ML estimates for known or invented materials (not calculations)

Crystal  Symmetry  Functional  Imaginary part of the interband dielectric function at 0.5 eV
FeBRuPtW₄  I4mm, #107  ML-r²SCAN  84
BaSr₂Zn₃Cu₃Pd₃  Pmmm, #47  ML-r²SCAN  65
Ti2V4CoRh  P222  ML-r²SCAN  95
La₂ZrScPd₇Au  P4̄2m, #111  ML-r²SCAN  51
Y₃Mg₂Ni₂  Cmmm, #65  ML-r²SCAN  69
Fe₆Ni₂C  P4/mmm, #123  ML-r²SCAN  72
Ta2Nb2V3Mo4  C2/m  ML-r²SCAN  117
Sr₂Al₃SiBi₃Pd₅  P1, #1  ML-r²SCAN  51
PtZnSn  P6̄2m, #189  ML-r²SCAN  87
La₂PtZn₄Ge₃  P4̄m2, #115  ML-r²SCAN  48
TiPd₆Au  P4/mmm, #123  ML-r²SCAN  56
Hf₂VAl  P4/mmm, #123  ML-r2SCAN+rVV10  32.1